Values estimated by a neural network for possibly hypothetical materials (not simulated directly):

ML-r2SCAN, quasi-harmonic to first order run on zinc lutetium gallium oxide (ZnLuGaO4) [R3m] finished: αV/3 at 300 K (r2SCAN) = 5 ×10⁻⁶ K⁻¹
ML-HSE06 + spin-orbit coupling run on AlSb/In0.1875Ga0.8125As0.25Sb0.75 heterojunction, (110) orientation, at the in-plane lattice constant of InAs (remark: this method failed a lab check) finished: conduction band discontinuity ΔEc (positive if higher in the second layer) = -0.7 eV
ML-r²SCAN run on amorphous SiO2/HfO2 with a mixed-oxide dipole layer (50% Gd, 50% Sc, 3.6×10¹⁴ cations/cm²) (remark: a learned potential made the glass; this method failed a lab check; the HfO2 is largely crystalline) finished: gate threshold voltage shift = -0.30 V
ML-r²SCAN run on Zr12Mn2AsAuN2 [R-3] finished: formation energy per atom = -0.7 eV atom⁻¹
an ML model of the study of a defect (r2SCAN+rVV10, against HSE06's band edges, with one trapped carrier's self-interaction removed) run on calcium zinc beryllium sulfide (Ca4ZnBe3S8) [C2], point defect Cs_Ca (remark: further charges may be stable) finished: defect formation energy for a midgap Fermi level, minimized over the allowed atomic chemical potentials = 0.7 eV
ML-r²SCAN run on Bi3Ga on amorphous HfO2 (remark: a learned potential made the glass) finished: W_sep (unrelaxed) = 0.4 J m⁻²
ML-r2SCAN+rVV10 run on a-W28B68H4 (at.%, 1.987 g/cc) (remark: a learned potential made the glass) finished: E-modulus = 251 GPa
ML-r2SCAN+rVV10 run on C15H6CuN7S [Pmn21] finished: formation energy per atom = 0.2 eV atom⁻¹
ML-r2SCAN+rVV10 run on CoIn3YGe4Te11 [P2] finished: estimated band gap = 0.1 eV
ML-r²SCAN run on amorphous La49Si48Sr3 oxynitride with 37% N (remark: a learned potential made the glass) finished: form. energy = -2.6 eV atom⁻¹
ML-r2SCAN+rVV10 with HSE06 band edges run on monolayer BiOBr on TiC(100) (remark: this method failed a lab check) finished: n-type SBH = -0.2 eV
ML-r²SCAN run on sodium strontium tantalum oxide (NaSr3TaO6) [R-3c], (01-12) surface, from the bulk band edges finished: valence band maximum below the vacuum level = 3.1 eV